Estimated by a model fitted to DFT

crystal & symmetry & case & theory & migration barrier [eV] \\
\hline
wurtzite ZnO & - & vacancy-assisted diffusion of substitutional phosphorus on zinc sites, singly negative & ML-DFT (r2SCAN) & 2.24 \\
3C-SiC & - & vacancy-assisted diffusion of substitutional zinc on carbon sites, net charge -4 & ML-predicted DFT (r2SCAN) & 4.61 \\
InGaAs2 & P-4m2 & Zn migration by the interstitial mechanism, ordered zinc-blende, charge 0 & estimated DFT (r2SCAN) & 0.56 \\
SnO & P4/nmm & Si migration by the interstitial mechanism, tetragonal, charge +2 & ML-predicted DFT (r2SCAN) & 1.1 \\
orthorhombic NiSi & - & vacancy-assisted diffusion of substitutional titanium on silicon sites & surrogate DFT (r2SCAN) & 1.68 \\
bulk 2H-MoS₂ & - & interstitial ruthenium diffusion, singly positive & ML-predicted DFT (r2SCAN) & 1.14 \\
Y3Al5O12 & Ia-3d & Re migration by the interstitial mechanism, garnet, charge +3 & ML-hybrid DFT (HSE06) & 1.43 \\
bulk 2H-WSe₂ & - & interstitial hydrogen diffusion, singly negative & ML-estimated DFT (r2SCAN) & 0.95 \\
Ir & Fm-3m & In migration by the vacancy mechanism, fcc, on Ir's site, paired with a vacancy of Ir & surrogate DFT (r2SCAN) & 2.7 \\
hexagonal La₂O₃ & - & interstitial rhenium diffusion, singly positive & ML-estimated hybrid DFT (HSE06) & 1.84 \\
θ-Al₂O₃ & - & interstitial scandium diffusion, singly positive & ML-DFT (r2SCAN) & 1.15 \\
C & Fd-3m & Ba migration by the interstitial mechanism, diamond-cubic, charge +2 & ML-DFT (r2SCAN) & 2.96 \\
bixbyite Sc₂O₃ & - & interstitial zirconium diffusion, doubly positive & estimated hybrid DFT (HSE06) & 2.2 \\
rutile GeO₂ & - & interstitial tellurium diffusion, net charge 0 & ML-estimated DFT (r2SCAN) & 0.77 \\
rhombohedral YOF & - & interstitial sulfur diffusion, net charge 0 & estimated DFT (r2SCAN) & 1.11 \\
zinc-blende GaSb & - & interstitial lanthanum diffusion, triply positive & ML-DFT (r2SCAN) & 1.39 \\
ZrO2 & P42/nmc & Sr migration by the vacancy mechanism, tetragonal, on Zr's site, paired with a vacancy of Zr, charge -6 & ML-hybrid DFT (HSE06) & 3.22 \\
hcp Co & - & vacancy-assisted diffusion of substitutional calcium on cobalt sites & surrogate DFT (r2SCAN) & 1.3 \\
ZnTe & F-43m & Ga migration by the interstitial mechanism, zinc-blende, charge +3 & surrogate hybrid DFT (HSE06) & 1.19 \\
zinc-blende ZnSe & - & interstitial bismuth diffusion, singly positive & ML-estimated DFT (r2SCAN) & 0.9 \\
ZrSiO4 & I41/amd & Sn migration by the interstitial mechanism, zircon-type, charge +4 & estimated hybrid DFT (HSE06) & 1.33 \\
AlAs & F-43m & Pd migration by the interstitial mechanism, zinc-blende, charge 0 & ML-DFT (r2SCAN) & 0.42 \\
Si & Fd-3m & Re migration by the vacancy mechanism, diamond-cubic, on Si's site, paired with a vacancy of Si, charge +2 & ML-DFT (r2SCAN) & 1.93 \\
rutile TiO₂ & - & interstitial manganese diffusion, doubly positive & ML-estimated hybrid DFT (HSE06) & 1.1 \\